1. Zn$_{2}$InSbN$_{4}$ (#33): ML-HSE06 estimated band gap 1.38 eV
2. Ni$_{2}$Pd$_{5}$Y$_{2}$ (#12): ML-HSE06 estimated band gap 0.00 eV
3. Rb$_{2}$NaAlF$_{6}$ (#225): ML-GW (G0W0 from r2SCAN) estimated band gap 11.26 eV
4. uranium nitride chloride (#129): ML-HSE06 estimated band gap 1.71 eV